Surrogate-model predictions

cubic nickel monoaluminide (110) grown on trigonal ThCu2P2(10-11) / ML-r²SCAN+rVV10 (remark: this method failed a lab check: work of separation) / interface separation energy 1.67 J/m^2
hexagonal cadmium(10-10) grown on titanium dioxide (101) (P42/mnm) / ML-r²SCAN+rVV10 (remark: this method failed a lab check: work of separation) / interface separation energy 0.67 J/m^2
cubic niobium(110) grown on cubic SrHg(100) / ML-r²SCAN+rVV10 / interface separation energy 2.2 J/m^2
tetragonal copper indium sulfide (101) grown on cubic germanium(110) / ML-r²SCAN+rVV10 / interface separation energy 1.24 J/m^2
orthorhombic Ti6Ge5(010) grown on tetragonal Zr5Te4(110) / ML-r²SCAN+rVV10 / interface separation energy 1.49 J/m^2
tetragonal dimolybdenum nitride (100) grown on hexagonal magnesium diboride (10-11) / ML-r²SCAN+rVV10 / interface separation energy 2.92 J/m^2
hexagonal CoSn(20-21) grown on orthorhombic yttrium scandate (110) / ML-r²SCAN+rVV10 (remark: this method failed a lab check: work of separation) / interface separation energy 1.15 J/m^2
trigonal discandium carbide (0001) grown on trigonal hafnium ditelluride (0001) / ML-r²SCAN+rVV10 / interface separation energy 1.76 J/m^2
orthorhombic lanthanum scandate (100) grown on cubic titanium cobalt antimonide (110) / ML-r²SCAN+rVV10 / interface separation energy 2.26 J/m^2
aluminum(111) on top of lithium tantalate (10−10) / ML-r²SCAN+rVV10 (remark: this method failed a lab check: a work of adhesion's change between two substrates) / work of interfacial separation per unit area 1.13 J/m^2
Pnma FeB(210) on P6/mmm TaB2(10-11) / ML-r²SCAN+rVV10 / interface separation energy 3.04 J/m^2
P6/mmm NbB2(0001) on P63/mmc NiSb(0001) / ML-r²SCAN+rVV10 / interface separation energy 4.3 J/m^2
tetragonal titanium aluminide (001) grown on cubic ScPd3(111) / ML-r²SCAN+rVV10 / interface separation energy 4.07 J/m^2
cubic sodium chloride (110) grown on rhombohedral ZnPtF6(01-12) / ML-r²SCAN+rVV10 / interface separation energy 0.59 J/m^2
P63/mcm Sc5Si3(0001) on I4/mcm CuAl2(101) / ML-r²SCAN+rVV10 / interface separation energy 2.89 J/m^2
molybdenum(110) on top of iridium oxide (110) / ML-r²SCAN+rVV10 (remark: this method has passed no lab check, and failed one on pairs that react) / work of interfacial separation per unit area 3.98 J/m^2
hexagonal neodymium(0001) grown on cubic YbIn(111) / ML-r²SCAN+rVV10 / interface separation energy 1.86 J/m^2
tetragonal HfSiS(001) grown on cubic platinum(100) / ML-r²SCAN+rVV10 / interface separation energy 2.06 J/m^2
cubic copper disulfide (110) grown on orthorhombic hafnium disilicide (021) / ML-r²SCAN+rVV10 / interface separation energy 2.14 J/m^2
cubic LuRh2(100) grown on tetragonal titanium trialuminide (001) / ML-r²SCAN+rVV10 / interface separation energy 4.56 J/m^2
I4/mmm MoSi2(001) on Pnna GeAsSe(001) / ML-r²SCAN+rVV10 (remark: this method failed a lab check: work of separation) / interface separation energy 0.62 J/m^2
cubic lanthanum bismuthide (100) grown on cubic lead telluride (100) / ML-r²SCAN+rVV10 (remark: this method failed a lab check: work of separation) / interface separation energy 1.06 J/m^2
hexagonal magnesium diboride (10-11) grown on monoclinic CuAl(11-2) / ML-r²SCAN+rVV10 / interface separation energy 2.51 J/m^2
tetragonal calcium tungstate (112) grown on tetragonal CaZnF4(112) / ML-r²SCAN+rVV10 / interface separation energy 1.27 J/m^2
hexagonal vanadium aluminum carbide (0001) grown on cubic TaIr3(111) / ML-r²SCAN+rVV10 / interface separation energy 6.81 J/m^2
cubic YPt3(110) grown on cubic potassium magnesium hydride (110) / ML-r²SCAN+rVV10 (remark: this method failed a lab check: work of separation) / interface separation energy 2.55 J/m^2
rhombohedral diyttrium carbide (0001) grown on cubic Sc3InN(110) / ML-r²SCAN+rVV10 / interface separation energy 1.47 J/m^2
R-3c LaAlO3(10-11) on Pnma BaI2(001) / ML-r²SCAN+rVV10 / interface separation energy 0.86 J/m^2
cubic LuMg(100) grown on cubic PrHg(110) / ML-r²SCAN+rVV10 / interface separation energy 1.97 J/m^2
tetragonal thallium indium ditelluride (110) grown on tetragonal barium peroxide (110) / ML-r²SCAN+rVV10 / interface separation energy 0.4 J/m^2
P63/mmc MnAs(10-11) on P6/mmm LaCu2(10-11) / ML-r²SCAN+rVV10 / interface separation energy 2.3 J/m^2
cubic praseodymium dihydride (110) grown on monoclinic zirconium triselenide (101) / ML-r²SCAN+rVV10 (remark: this method failed a lab check: work of separation) / interface separation energy 1.87 J/m^2